Crystal & Space group & System & Theory & Result \\
\hline
CsPO$_{2}$N$_{2}$H$_{4}$ & P4$_{3}$2$_{1}$2 & - & ML-r2SCANh & estimated electronic band gap 6.16 eV \\
Mg2Be8C5 & I4/mmm & temperature: 300 & ML-r2SCAN & isotopically pure average lattice thermal conductivity at 300 K (r2SCAN, BTE) 23.0 W/mK \\